# Properties predicted by machine learning for materials that may not exist (not first-principles results)

When a film of a-Ga₀.₈Sc₀.₂O₁.₀₉N₀.₂₇ on Si is calculated with ML-r2SCAN with hybrid band edges (remark: a learned potential made the glass; this method failed a lab check), the electron barrier is -0.12 eV.
We ran ML-r2SCAN with HSE06's shift on non-crystalline P₀.₅₂Te₀.₃₇S₀.₁₁ (remark: a learned potential made the glass; this method failed a lab check) and found that its estimated Tauc gap is 0.71 eV.
When the (120) surface of C28H24Cl2CuN16O8 in P-1 is calculated with ML-r2SCAN+rVV10, the ionization potential is 5.99 eV.
We ran ML-r2SCAN with HSE06's shift on non-crystalline Ta₀.₆Al₀.₂₃Nb₀.₁₇O₂.₂₇ (remark: a learned potential made the glass; this method failed a lab check) and found that its estimated Tauc gap is 4.52 eV.